Estimates from a network trained on simulations for real and hypothetical materials (not simulated directly)

[ML-r2SCAN] RbK2Ga2(BO3)3 [P2/c]: IIR of the strongest band = 2317 km/mol
[ML-r2SCAN+rVV10] Ga2Si7Sb2P [Cc]: compressional wave velocity = 5.7 km/s
[ML-r2SCAN] SrInAsO [P63mc]: maximum thickness-mode electromechanical coupling coefficient k_t² = 2.3 %
[ML-r2SCAN] Ba3Y12Zn [P4/mmm]: E_coh = 3.5 eV per atom